{"compound": "tetragonal Ti₂ReIn", "space_group": "P4/mmm, tetragonal", "method": "ML-DFT (r2SCAN)", "minimum plasma frequency [eV]": 2.46}
{"compound": "orthorhombic Mg₃In₄Si₆Ni₃O₂₄", "space_group": "Pmc2₁, orthorhombic", "method": "ML-r²SCAN + SOC", "magnitude of the conduction-band spin splitting [meV]": 0.0}
{"compound": "trigonal Zn₇AuAl₄", "space_group": "P3̄m1, trigonal", "method": "ML-DFT (r2SCAN)", "reflectance at 633 nm [%]": 83.8}
{"compound": "monoclinic CsNb(PO₄)₂", "space_group": "C2/m, monoclinic", "method": "ML-DFT (r2SCAN)", "r²SCAN bandgap excluding SOC [eV]": 3.20}
{"compound": "SrLi2SnN", "space_group": "P4/mmm", "method": "ML-r²SCAN+rVV10", "minimum plasma frequency [eV]": 1.86}
{"compound": "orthorhombic MnBi₂", "space_group": "Pnnm, orthorhombic", "method": "ML-r²SCAN+rVV10", "hyperbolic window width [eV]": 0.000}
{"compound": "tysonite-type BiF₃", "method": "ML-DFT (r2SCAN)", "hole Fröhlich coupling constant": 8.9}
{"compound": "tetragonal La₂Au₃CuSb₄", "space_group": "P4̄m2, tetragonal", "method": "ML-DFT (r2SCAN)", "reflectance at 450 nm [%]": 54.3}